Estimates, from a fitted model

Columns: ML-estimated band-gap energy [electron volts]; ML-estimated thermal conductivity k [W/(m K)]; ML-estimated melting temperature [K]; ML-estimated bulk modulus [GPa]; ML-estimated atomic volume [Å³/atom]
GaSi3AgS8: 3.3, 1.08, 1100, 32.5, 22
CaGePtO5: 2.6, 4.76, 1600, 122, 12.4
MgCuTe2: 0.80, 7.7, 1100, 44.1, 27
K1.54Cu1.73Ti6.27O16 (space group I4/m, #87): 2.0, 2.58, 1700, 133, 11.9
CdErNaTe3: 1.7, 0.83, 1200, 27.7, 31
MnFe3O7: 1.5, 6.5, 1600, 180, 10.5
Sr2Cu0.97Zn0.03Cl2O2: 2.0, 3.19, 1400, 64, 17.6
RbTi2F7 (space group P2/m, #10): 6.0, 2.02, 1100, 56, 13.9
CrN4: 1.8, 15.3, 900, 69, 10.8
NaY(TeO3)2 (space group Pnma, #62): 3.9, 1.45, 1200, 42.0, 15.7
La0.09Al0.91N: 4.9, 7.4, 2300, 186, 11.2
FBrS: 2.9, 1.31, 290, 9.7, 25
Sn2SbS1.74Se0.26I3: 1.6, 0.494, 680, 20.2, 33
KIn0.3Sc0.7S2: 2.9, 1.86, 1500, 49.0, 23
KLaSiS4: 3.9, 1.18, 1400, 27.2, 26
Ba3B1.8Sb0.2S6: 3.0, 0.89, 1300, 34.1, 26
WS1.29Se0.71: 1.9, 47.7, 1600, 57, 18.7
Nd3ScVBr3O7: 2.7, 1.96, 1700, 76, 17.4
Cd0.2Ga0.7Sb0.8Te0.3: 0.69, 2.96, 920, 52, 30
Co0.2Fe0.8Sm2Te4: 0.26, 0.80, 1500, 51, 28
Cs3GdBr6: 4.8, 0.59, 1000, 13.9, 43
NdBeGeWN5: 2.4, 5.3, 1700, 150, 12.2
Sc2ZnSe2.61S1.39 (space group Fd-3m, #227): 1.6, 2.44, 1600, 74, 22
Rb0.25K0.75Br: 6.9, 2.13, 940, 14.7, 38
In0.08B0.92P: 2.0, 86, 2000, 154, 12.7
CaNbPO2 (space group Pnma, #62): 1.2, 2.87, 1800, 116, 14.9
zirconium nitride fluoride (ZrNF): 3.1, 6.5, 2100, 167, 12.4
SP2I2O11: 3.4, 2.40, 670, 32.6, 14.9
BeAg2SnSe4: 1.6, 0.69, 1100, 52, 24
CsSb0.9Y0.1F6: 6.8, 1.27, 690, 10.7, 18.6
Sn0.9Cd0.1O2: 3.8, 27.1, 1900, 204, 11.9
Cr6VSb3O25: 1.7, 3.17, 940, 31.6, 14.8